Neural-network predictions for real and hypothetical materials

formula & space group & functional & solar absorptance at zero transmittance [%] \\
\hline
Re3V2Ta8C10 & #99 & ML-r2SCAN & 43.0 \\
Pt5P2 & #72 & ML-r2SCAN & 42.7 \\
Ir5Ga6Ge & #71 & ML-r2SCAN & 40.6 \\
AuCuLa2 & #11 & ML-r2SCAN & 37.2 \\
AuAg4In3Sc2 & #10 & ML-r2SCAN & 37.2 \\
Mg3Zn8Al & R3m & ML-r2SCAN & 16.1 \\
CaMnCoP2 & I-4m2 & ML-r2SCAN & 52.4 \\
Pr6BiPN & Fm-3m & ML-r2SCAN+rVV10 & 48.3 \\